The following values are all machine-learning estimates of the named functional's results, rather than calculations or measurements. Some random noise has been added.

In the case of N at an interstitial site bound to a vacancy with three Al on neighbouring lattice sites in diamond-cubic Ge (Fd-3m), the interstitial binding energy (relative to the existing neutral cluster and a distant neutral interstitial, positive if bound) from surrogate HSE06 is 6.1 eV.
Evaluating the binding energy (positive if they attract) (between neutral defects) for interstitial Au next to interstitial Mo in diamond cubic Si (Fd-3m) with surrogate HSE06 gives 1.10 eV.
Applied to F on Si's site next to interstitial S in zinc-blende SiGe (F-43m, an ordered alloy), surrogate HSE06 gives the E_bind for neutral pair from neutral constituents (energy cost of separating the pair) as 2.97 eV.
For the pairing energy for neutral defects (energy released on pairing) of interstitial C next to interstitial Pt in zinc-blende SiGe (F-43m, an ordered alloy), surrogate HSE06 yields 0.94 eV.
